Estimates, from a fitted model

Each compound, then its ML-estimated band gap [eV]
BiOBr0.1I0.9 (space group P4/nmm): 1.72
KBi$_2$Sb$_3$O$_{11}$: 3.16
LaH7P1.98S0.02O10: 7.44
CuFe0.97Sr0.03S2 (space group R-3m): 0.50
Yb$_{1.25}$Dy$_{0.75}$Si$_2$O$_7$: 4.15
Sr$_2$NiSeO$_6$: 3.60
Ge0.969Ga0.0208Al0.0052Mo0.005O2: 4.71
Ti$_{0.1}$Sn$_{0.9}$O$_2$: 3.91